According to ML-r²SCAN, ZrNb2AlC8 in P6/mmm, no. 191 has an absorption cross section per unit volume of a small sphere in water from 400 to 700 nm of 20.6 μm²/μm³.